Surrogate-model predictions for materials that may not exist (not simulated directly):

ML-r2SCAN+rVV10 with HSE06 band edges gives Pt (001) on a SrMoO4 (112) substrate an n-type barrier height of 1.82 eV. ML-DFT-r2SCAN predicts that ethylene glycol (C2H6O2) has an ε(0) of 3.90. ML-DFT-r2SCAN gives RbCe3GeS7 in C2/c (calculated at 300 K) a lattice thermal conductivity without isotope scattering of 1.13 W/m·K. ML-r2SCAN+rVV10 with HSE06 band edges predicts that CdS (11-20) [P6_3mc] with a PtTe2 (0001) [P-3m1] overlayer, coincidence cell 2 (remark: this method failed a lab check) has an n-type barrier height of 0.52 eV.